Surrogate-model predictions for real and hypothetical materials (not simulated directly)

| formula | symmetry | functional | energy separation ΔE to the next valence band [eV] |
|---|---|---|---|
| C10H8PbO11Zn | P2/c, No. 13 | ML-r2SCAN+rVV10 | 0.012 |